ML estimates for real and hypothetical materials (not first-principles results).

formula; symmetry; functional; predicted energy gap [eV]
BaSr2Hf2O7; No. 139; ML-HSE; 5.2
C20H16V4S4; No. 2; ML-HSE; 2.6
Fe3Mg(MnO4)6; No. 146; ML-HSE; 0.1
Si6Na7P7F36; No. 160; ML-DD-r²SCANH; 6.9
Ca5Ag2In; No. 140; ML-HSE; 0.0
orthorhombic calcium bismuth niobate; -; ML-HSE; 3.9
Ta2Fe3AlAs; No. 160; ML-DD-r²SCANH with spin-orbit coupling; 0.9
Ag2Cd(PO4)H; No. 62; ML-HSE; 2.4